Predictions of a model fitted to DFT for possibly hypothetical materials:

With ML-hybrid DFT (HSE06), we obtain for CaTiF6 (R-3) a reflectance below the gap of 0.0320.
With ML-DFT (r2SCAN), we obtain for Al3BC3 (P63/mmc) a reflectance below the gap of 0.169.
With ML-hybrid DFT (HSE06), we obtain for CaTbCAt (R3m) a reflectance below the gap of 0.237.
Calculations on Ca3ZrGe3TeO14 (R-3m) with ML-hybrid DFT (HSE06) yield a reflectance below the gap of 0.095.
Calculations on SbO(PO4) (C2/c) with ML-hybrid DFT (HSE06) yield a reflectance below the gap of 0.069.
Calculations on CaNiF6 (P1) with ML-hybrid DFT (HSE06) yield a reflectance below the gap of 0.0532.
With ML-hybrid DFT (HSE06), we obtain for LiBiF6 (R-3) a reflectance below the gap of 0.0390.
With ML-DFT (r2SCAN), we obtain for V2O3(SO4)2 (C2/c) a reflectance below the gap of 0.105.
Calculations on K2LiFeF6 (Fm-3m) with ML-hybrid DFT (HSE06) yield a reflectance below the gap of 0.0372.
With ML-hybrid DFT (HSE06), we obtain for CsVSc2O8 (C2/c) a reflectance below the gap of 0.078.
Calculations on Ba3CaMn2O8 (P4mm) with ML-r2SCAN+U and HSE06 yield a reflectance below the gap of 0.146.
Calculations on NaAl3Ni3O10 (Pca2_1) with ML-hybrid DFT (HSE06) yield a reflectance below the gap of 0.154.
Calculations on SrNbF7 (C2) with ML-DFT (r2SCAN) yield a reflectance below the gap of 0.0449.
With ML-DFT (r2SCAN), we obtain for CaAl2O4 (Pbcm) a reflectance below the gap of 0.077.
Calculations on RbAuH3 (I4/mmm) with ML-DFT (r2SCAN) yield a reflectance below the gap of 0.126.
Calculations on Ca2ThGe8O20 (I422) with ML-DFT (r2SCAN) yield a reflectance below the gap of 0.080.
Calculations on CaV2O4 (P63/m) with ML-DFT (r2SCAN) yield a reflectance below the gap of 0.145.
Calculations on ZnCu9O10 (I4/mmm) with ML-hybrid DFT (HSE06) yield a reflectance below the gap of 0.158.
With ML-hybrid DFT (HSE06), we obtain for ordered Hg0.25Cd0.25Zn0.5S (I-42m) a reflectance below the gap of 0.167.
Calculations on Cr(PF6)2 (P-1) with ML-r2SCAN+rVV10 and HSE06 yield a reflectance below the gap of 0.0299.
With ML-r2SCAN and HSE06, we obtain for X1-Gd2SiO5 a reflectance below the gap of 0.095.
With ML-DFT (r2SCAN), we obtain for Mg3Ga2N4 (C2/c) a reflectance below the gap of 0.155.
Calculations on SiOSe (P4/nmm) with ML-DFT (r2SCAN) yield a reflectance below the gap of 0.115.
Calculations on Rb2CaO2 (P2_1/c) with ML-DFT (r2SCAN) yield a reflectance below the gap of 0.071.
Calculations on AgBi5S8 (F-43m) with ML-r2SCAN and r2SCAN+rVV10 yield a reflectance below the gap of 0.259.
Calculations on HoErV2O8 (P2) with ML-DFT (r2SCAN) yield a reflectance below the gap of 0.124.
Calculations on BiPO3 (P21/m) with ML-r2SCAN and r2SCAN+rVV10 yield a reflectance below the gap of 0.135.
With ML-DFT (r2SCAN), we obtain for Sr2ThSi8O20 (I422) a reflectance below the gap of 0.0551.
With ML-r2SCAN+U and HSE06, we obtain for Mn3O2Cl4 (P4_2/mnm) a reflectance below the gap of 0.099.
With ML-hybrid DFT (HSE06), we obtain for Ra2SrGe2O7 (I4/mmm) a reflectance below the gap of 0.108.
With ML-hybrid DFT (HSE06), we obtain for Na3H42C18N11 (C222_1) a reflectance below the gap of 0.0464.
Calculations on As (P3_221) with ML-r2SCAN and r2SCAN+rVV10 yield a reflectance below the gap of 0.312.